According to ML-r2SCAN+U, Ca5Sm8Cd4O21 (I4/m) has a vibrational free energy (100 K) of 48 meV/atom.

At the ML-r2SCAN+rVV10 level, Ba9Y3Al2GaS18 (R-3c) shows a vibrational free energy (100 K) of 28 meV/atom.

According to ML-r2SCAN, monoclinic Cu3 F4 K2 N4 O12 (No. 14) has a vibrational free energy (100 K) of 84 meV/atom.

At the ML-r2SCAN+rVV10 level, YCuCoTe3 (Cmcm) shows a vibrational free energy (100 K) of 15 meV/atom.